* HgCdCl2 in R-3m: ML-r2SCAN+rVV10 shifted to the HSE06 gap Abbe number 12.7
* La2Ni3Si5 in P31m: ML-DFT (r2SCAN) logarithmic volume derivative of the magnetic moment 2.55
* YAgOSe in #54: ML-r2SCAN + SOC spin-orbit-induced spin splitting in the conduction band 0.0 meV
* W3Nb8 in #12: ML-DFT (r2SCAN) solar absorptance α_s (opaque) 31.8 %
* P4/nmm ThOS(001)/F-43m BeTe(110) heterostructure: ML-r2SCAN+rVV10 with HSE06 band edges ΔE_c (ThOS relative to BeTe) -2.20 eV
* Rb2BeSiSe4 in #31: ML-DFT (r2SCAN) maximum e_33 over all directions 0.13 C/m²
* Sn2WS4 in I-42m: ML-r2SCAN+rVV10 and r2SCAN maximum clamped-film piezoelectric constant e_31,f 0.46 C/m²
* Al2Tl2In2Mo5O24 in #2, at 300 K: ML-DFT (r2SCAN) frequency ω at which the normalized cumulative κ_L reaches 50% 39.7 cm⁻¹